Surrogate-model predictions for known or invented materials (not first-principles results).

## amorphous Si44K31Na25 oxide
ML-r²SCAN with HSE06's shift results
remark: a learned potential made the glass; this method failed a lab check
predicted E_Tauc: 5.1 eV

## non-crystalline Ta₀.₆₁Al₀.₃Nb₀.₀₉O₂.₂
ML-r²SCAN with HSE06's shift results
remark: a learned potential made the glass; this method failed a lab check
predicted E_Tauc: 4.6 eV